Estimated by a model fitted to DFT

{"formula": "tetragonal YB₄(110) on hexagonal Pt₂Si₃(0001)", "xc": "estimated r2SCAN+rVV10", "ideal work of separation [J m⁻²]": 3.3}
{"formula": "tetragonal AgAuF₄(100) on cubic SrTiO₃(100)", "xc": "estimated r2SCAN+rVV10", "ideal work of separation [J m⁻²]": 1.04}
{"formula": "Cr(110) bonded to MoB(110) (α-MoB type)", "xc": "estimated r2SCAN+rVV10", "remark": "this method has passed no lab check, and failed one on pairs that react", "ideal work of separation [J m⁻²]": 3.89}
{"formula": "Pm-3n V3Ge(100) on Ibam SiS2(110)", "xc": "estimated r2SCAN+rVV10", "remark": "this method failed a lab check: work of separation", "ideal work of separation [J m⁻²]": 1.35}